Estimated by a model fitted to DFT

With ML-predicted r²SCAN+rVV10, we obtain for cubic ZrN(100) with a tetragonal V3S(110) overlayer a work per unit area to separate the interface into two free surfaces of 3.51 J/m2.

With ML-predicted r²SCAN+rVV10, we obtain for tetragonal CuInSe2(110) with a tetragonal NbIr(110) overlayer (remark: this method failed a lab check: work of separation) a work per unit area to separate the interface into two free surfaces of 2.4 J/m2.

Calculations on F-43m BeS(100) on R-3c Fe2O3(10-11) with ML-predicted r²SCAN+rVV10 yield a work per unit area to separate the interface into two free surfaces of 1.83 J/m2.

With ML-predicted r²SCAN+rVV10, we obtain for tetragonal PdHg(110) with a hexagonal Co(10-10) overlayer a work per unit area to separate the interface into two free surfaces of 2.59 J/m2.

With ML-predicted r²SCAN+rVV10, we obtain for Pm-3m NbO(100) on Fm-3m LiI(100) (remark: this method failed a lab check: work of separation) a work per unit area to separate the interface into two free surfaces of 0.78 J/m2.

With ML-predicted r²SCAN+rVV10, we obtain for cubic DyNiSb(100) with a cubic YNiBi(100) overlayer a work per unit area to separate the interface into two free surfaces of 2.61 J/m2.

Calculations on monoclinic Cu6Sn5(001) with a rhombohedral LaCuO3(01-12) overlayer with ML-predicted r²SCAN+rVV10 yield a work per unit area to separate the interface into two free surfaces of 2.77 J/m2.

Calculations on orthorhombic ZrO2(100) with a cubic K2S(110) overlayer with ML-predicted r²SCAN+rVV10 yield a work per unit area to separate the interface into two free surfaces of 0.83 J/m2.